Estimated by a model fitted to DFT

According to ML-estimated r²SCAN+rVV10, the monoclinic HfS3(001)/tetragonal CuInSe2(101) interface has a separation work of 0.2 J/m^2.

According to ML-estimated r²SCAN+rVV10, the cubic Nb3Ge(111)/anti-ThCr2Si2-type Gd2BiO2(101) interface has a separation work of 2.6 J/m^2.

According to ML-estimated r²SCAN+rVV10, the fcc Ag(111)/pyrochlore Ca2Ta2O7(110) interface (remark: this method failed a lab check: work of separation) has a separation work of 0.5 J/m^2.

At the ML-estimated r²SCAN+rVV10 level, the orthorhombic Ta3S2(010)/orthorhombic Ag2BaSnSe4(010) interface (remark: this method failed a lab check: work of separation) shows a separation work of 0.3 J/m^2.

According to ML-estimated r²SCAN+rVV10, the cubic Fe(100)/fluorite-type HgF2(110) interface (remark: this method failed a lab check: work of separation) has a separation work of 2.9 J/m^2.

According to ML-estimated r²SCAN+rVV10, the orthorhombic Sr2PdO3(001)/TiSi2-type RuAl2(001) interface has a separation work of 0.9 J/m^2.

At the ML-estimated r²SCAN+rVV10 level, the trigonal AlPO4(0001)/hexagonal MoTe2(0001) interface shows a separation work of 0.3 J/m^2.

At the ML-estimated r²SCAN+rVV10 level, the C15 LuIr2(110)/cubic C(100) interface (remark: this method failed a lab check: work of separation) shows a separation work of 4 J/m^2.